| Compound | Space group | Method | Formation energy [eV/atom] |
|---|---|---|---|
| AsBiLaSrZn₂ | P6₃/mmc | ML-DFT (r2SCAN) | -0.89 |
| V4IrCu3 | P4mm | ML-DFT (r2SCAN) | -0.12 |